Predictions of a model fitted to DFT for real and hypothetical materials (not simulated directly)

crystal; functional; remark; work of separation per unit area [J/m²]
SrAgP(0001) (P63/mmc) on Al2O3(0001) (R-3c); ML-r2SCAN+rVV10; this method failed a lab check; 1.6
In4Se3(010) (Pnnm) on MgAl2O4(100) (Fd-3m); ML-r2SCAN+rVV10; this method failed a lab check; 0.9
MnIr(101) (P4/mmm) on Y3GaO6(110) (Cmc21), coincidence cell 2; ML-r2SCAN+rVV10; this method failed a lab check; 1.5
Ca(100) (Fm-3m) on TaO2(100) (P42/mnm); ML-r2SCAN+rVV10; this method failed a lab check; 1.7
WC(10-10) (P-6m2) on KLaO2(10-14) (R-3m), coincidence cell 3; ML-r2SCAN+rVV10; this method failed a lab check; 0.9
R-3m Ba2PCl(0001) on P-421m BaTe3(100); ML-r2SCAN+rVV10; this method failed a lab check; 0.5
P-4m2 AlGaAs2(112) [zincblende (110)] on P63/mmc InGaO3(0001); ML-r2SCAN+rVV10; this method failed a lab check; 1.3
LuS(100) (Fm-3m) on BeSiN2(100) (Pna21); ML-r2SCAN+rVV10; this method failed a lab check; 2.0
Cu2CdGeS4(010) (Pmn21) on Cu2O(111) (Pn-3m); ML-r2SCAN+rVV10; this method failed a lab check; 1.0
La3TaO7(100) (Cmcm) on TiAl3(112) (I4/mmm); ML-r2SCAN+rVV10; this method failed a lab check; 1.0
Pm-3m LaAlO3(100) on I41/amd In2S3(001); ML-r2SCAN+rVV10; this method failed a lab check; 1.4
Ibam V6Si5(110) on Pnma YScO3(100), fit 2; ML-r2SCAN+rVV10; this method failed a lab check; 1.8
Sr2ZnN2(001) (I4/mmm) on TiAlN2(001) (P4/mmm) [rock salt (100)]; ML-r2SCAN+rVV10; this method failed a lab check; 2.0
TaN(100) (Fm-3m) on Ag2BaS2(0001) (P-3m1); ML-r2SCAN+rVV10; this method failed a lab check; 1.1
ZrOS(110) (P213) on Li2O(111) (Fm-3m); ML-r2SCAN+rVV10; this method failed a lab check; 0.8
Fm-3m TaN(100) on C2/c CaGa4O7(20-1); ML-r2SCAN+rVV10; this method failed a lab check; 2.0
P63/mmc LiO(10-10) on Amm2 BaTiO3(100); ML-r2SCAN+rVV10; this method failed a lab check; 1.1
ZrC(100) (Fm-3m) on MnAl(101) (P4/mmm); ML-r2SCAN+rVV10; this method failed a lab check; 2.3
BN(100) (F-43m) on NaBr(100) (Fm-3m); ML-r2SCAN+rVV10; this method failed a lab check; 0.4
Ru(0001) (P63/mmc) on Zn3P2(101) (P42/nmc); ML-r2SCAN+rVV10; this method failed a lab check; 2.8
ThOTe(001) (P4/nmm) on InP(110) (F-43m); ML-r2SCAN+rVV10; this method failed a lab check; 0.3
SrF2(111) (Fm-3m) on PtSi(100) (Pnma); ML-r2SCAN+rVV10; this method failed a lab check; 0.7
Hf(0001) (P63/mmc) on K2PtS2(011) (Immm); ML-r2SCAN+rVV10; this method failed a lab check; 1.4
CaWO4(001) (I41/a) on Cu2ZnGeTe4(001) (I-4); ML-r2SCAN+rVV10; this method failed a lab check; 0.4